# Estimates from a network trained on simulations for known or invented materials

crystal	space group	case	method	E_form [eV]
SrMo3O10	P21/c	neutral Sr vacancy (VSr), Sr-rich growth conditions	ML-r2SCAN	11.02